Estimates for ideal, clean interfaces

## P21/m ZrTe3(001) on Cmcm Nb2B3(010)
ML-predicted r2SCAN+rVV10 results
work of separation: 2.12 J m-2

## Pm-3m NiAl(110) on R-3m NaYS2(0001)
ML-predicted r2SCAN+rVV10 results
remark: this method failed a lab check: work of separation
work of separation: 0.48 J m-2

## P63/mmc CuAlO2(10-10) covered by Fddd TiSi2(111)
ML-predicted r2SCAN+rVV10 results
remark: this method failed a lab check: work of separation
work of separation: 1.19 J m-2

## I4/mcm V5Si3(110) covered by P6/mmm YB2(11-20)
ML-predicted r2SCAN+rVV10 results
work of separation: 3.5 J m-2

## Pm-3m NdCd(110) covered by C2/m Ni3Sn4(100)
ML-predicted r2SCAN+rVV10 results
work of separation: 2.63 J m-2

## P212121 BaSiO3(001) covered by Fm-3m PbS(110)
ML-predicted r2SCAN+rVV10 results
work of separation: 0.54 J m-2

## Pnma TiSi(001) on Im-3m W(110)
ML-predicted r2SCAN+rVV10 results
work of separation: 3.98 J m-2

## C2/m Ca3V2O8(201) covered by I4/mcm Zr2Ni(101)
ML-predicted r2SCAN+rVV10 results
remark: this method failed a lab check: work of separation
work of separation: 2.11 J m-2

## Im-3m Na(110) covered by P42/mnm Ti2N(210)
ML-predicted r2SCAN+rVV10 results
work of separation: 1.08 J m-2

## Pb(111) on Ta2O5(100) (B-type pentoxide structure)
ML-predicted r2SCAN+rVV10 results
remark: this method failed a lab check: a work of adhesion's change between two substrates
work of separation: 0.41 J m-2

## Pnma SrNbO3(101) covered by Fm-3m Fe3Al(100)
ML-predicted r2SCAN+rVV10 results
work of separation: 3.92 J m-2

## Pmmn TaNi3(010) covered by Fd-3m LiGa(110)
ML-predicted r2SCAN+rVV10 results
work of separation: 3.26 J m-2

## I4/mcm SrS2(100) covered by P63/mmc C(0001)
ML-predicted r2SCAN+rVV10 results
remark: this method failed a lab check: work of separation
work of separation: 0.27 J m-2

## Fe(110) on SiC(11−20) (4H structure)
ML-predicted r2SCAN+rVV10 results
remark: this method failed its lab check
work of separation: 3.71 J m-2

## V(110) on TaN-ended TaN(0001) (ε-TaN structure)
ML-predicted r2SCAN+rVV10 results
remark: this method has passed no lab check, and failed one on pairs that react
work of separation: 4.77 J m-2

## I4/mmm Sr2ZnN2(001) covered by Fd-3m MgAl2O4(110)
ML-predicted r2SCAN+rVV10 results
work of separation: 1.33 J m-2

## Fd-3m La2Sn2O7(100) covered by P4/nmm ZrS(001)
ML-predicted r2SCAN+rVV10 results
remark: this method failed a lab check: work of separation
work of separation: 0.99 J m-2

## P63/mcm Zr5Ge3(10-10) covered by P4/mmm MnPt(110)
ML-predicted r2SCAN+rVV10 results
work of separation: 3.68 J m-2

## Pb(001)–olivine-structured BeAl2O4(101) interface
ML-predicted r2SCAN+rVV10 results
remark: this method failed a lab check: a work of adhesion's change between two substrates
work of separation: 0.53 J m-2

## Pnnm PtGe2(110) covered by Fm-3m Al(100)
ML-predicted r2SCAN+rVV10 results
work of separation: 1.63 J m-2

## P-4m2 Ga2AsP(100) [zincblende (110)] on Fm-3m PbS(100)
ML-predicted r2SCAN+rVV10 results
work of separation: 0.5 J m-2

## P4/nmm SnO(001) covered by Pmmn Ag3Sn(001)
ML-predicted r2SCAN+rVV10 results
remark: this method failed a lab check: work of separation
work of separation: 0.5 J m-2

## Pm-3m NiAl(111) covered by Pm-3m VRh3(111)
ML-predicted r2SCAN+rVV10 results
work of separation: 4.19 J m-2

## P-4m2 Si3Ge(110) [diamond structure (100)] covered by P-43m Cu3TaSe4(100)
ML-predicted r2SCAN+rVV10 results
work of separation: 1.04 J m-2